Calculated results with some random noise added

A-La2O3, Zr_La-Ge_La | approximate HSE (remark: Ge_La–Zr_La(0) has rearranged away from the named sites; the host may rearrange around Ge_La–Zr_La(0); a level of Zr_La(0) may be missing) | binding energy of the complex for neutral pair from neutral constituents (positive = bound) 2.06 eV
ordered Si0.5Ge0.5 (F-43m), N hopping between interstitial positions, ordered zinc-blende, -1 charge state | approximate r²SCAN | 3D migration barrier 1.68 eV
Si, F_i-Vac_Si | approximate HSE | transition level ε(1+/0) measured from the VBM 0.2 eV
TiO2 (P42/mnm), Co migration by the interstitial mechanism, rutile, charge +3 | approximate r²SCAN (remark: 1 of the search's elastic bands or relaxations gave no result, which could hide a lower path; The test that the top is a first-order saddle didn't settle; At the highest saddle the closed shell isn't the lowest electronic state; If the spin changes on the way, to 2 unpaired electrons, the barrier in r2SCAN could be as low as 1.09 eV; If the spin changes on the way, to 2 unpaired electrons, the barrier in HSE06 could be as low as 0.88 eV; If the spin changes on the way, to 4 unpaired electrons, the barrier in r2SCAN in the smaller cell could be as low as 1.37 eV) | barrier to migration in the [0 0 1] direction 2.52 eV